Surrogate-model predictions

According to ML-r²SCAN+rVV10, the diplatinum silicide (100)/Nb₅B₆(010) interface has a work of separation per unit area of 4.1 J/m².